Estimates, from a fitted model

Columns: ML-estimated band gap [electron volts]; ML-estimated melting point [K]
Al1.74As0.26Se0.15, 1.26 1100
Sn3PBr3O4, 3.34 700
RbBaPO4, 7.12 1500
CrH2C2O6, 3.54 830
Cs3.9Rb0.1HgSe4HO0.5, 1.78 740
NaCrMo2O8, 2.37 1300
MgSi(BO3)2 (R-3), 8.19 1400
Al0.28In0.72N, 1.92 1900